Calculated results with some random noise added

When F hopping between interstitial positions in indium(III) phosphide (InP) in F-43m (zinc-blende, -1 charge state) is calculated with approximate r2SCAN, the E_mig for 3D diffusion is 1.46 eV. We ran approximate HSE06 on the O–O complex (O_C–O_C) in 4H-carborundum in P63mc and found that its trap level Et − Ev (0/1-) is 2.98 eV.